Estimated by a model fitted to DFT

When the Mo-C pair (MoGa–CAs) in zinc-blende AsGa (F$\bar{4}$3m, #216) is calculated with ML-predicted HSE06, the E$_{bind}$ for (C$_\text{As}$–Mo$_\text{Ga}$)$^{+}$ from C$_\text{As}^{-}$ + Mo$_\text{Ga}^{2+}$ (positive = bound) is 0.64 eV.
We ran surrogate HSE06 on the F-Ba pair (F$_\text{i}$–Ba$_\text{Zr}$) in monoclinic O$_2$Zr (P2$_1$/c, #14) (remark: shallow levels aren't counted) and found that its (-/3-) charge transition level above the VBM is 2.28 eV.
We ran estimated HSE06 on the H-C pair (H$_\text{i}$–C$_\text{Hf}$) in zircon-type HfO$_4$Si and found that its E$_{bind}$ for neutral pair from neutral constituents (positive = bound) is 3.78 eV.
When Zn on Al's site next to interstitial vanadium (V, which isn't a vacancy) in zinc-blende AlAs (F-43m) is calculated with ML-HSE06, the E$_{bind}$ for (Zn$_\text{Al}$–vanadium$_\text{i}$)$^{+}$ from Zn$_\text{Al}^{-}$ + vanadium$_\text{i}^{2+}$ (positive = bound) is 0.97 eV.
We ran ML-HSE06 on the Sc-As pair (ScSi–AsSi) in alpha-quartz O$_2$Si (remark: shallow levels aren't counted) and found that its (+/0) charge transition level above the VBM is 0.56 eV.
When the O-vacancy pair (O$_\text{i}$–V$_\text{Hf}$) in ferroelectric orthorhombic HfO$_2$ is calculated with ML-HSE06 (remark: shallow levels aren't counted), the (2-/4-) charge transition level above the VBM is 2.31 eV.
When Au migration by the interstitial mechanism in LiTaO3 (R3c) (rhombohedral, charge +1) is calculated with ML-HSE06, the migration barrier is 1.23 eV.
We ran estimated HSE06 on the O-Cl pair (OC–ClC) in 4H-CSi and found that its E$_{bind}$ for (Cl$_\text{C}$–O$_\text{C}$)$^{0}$ from Cl$_\text{C}^{0}$ + O$_\text{C}^{0}$ (positive = bound) is 1.25 eV.
We ran estimated r²SCAN on As migration by the vacancy mechanism in Al2O3 (C2/m) (θ-phase, on O's site, paired with a vacancy of O, charge -1) and found that its migration barrier is 4.2 eV.
When Ta hopping between interstitial positions in In$_2$O$_3$ (Ia$\bar{3}$, #206) (bixbyite, 3+ charge state) is calculated with surrogate HSE06, the migration barrier is 1.77 eV.
When the Sn-Pt pair (SnC–PtC) in C (Fd$\bar{3}$m, #227) is calculated with ML-estimated HSE06, the E$_{bind}$ for (Pt$_\text{C}$–Sn$_\text{C}$)$^{+}$ from Pt$_\text{C}^{+}$ + Sn$_\text{C}^{0}$ (positive = bound) is 1.04 eV.
We ran ML-predicted HSE06 on the Si-N pair (SiLa–NO) in hexagonal La$_2$O$_3$ (remark: shallow levels aren't counted) and found that its (4+/3+) charge transition level above the VBM is 1.78 eV.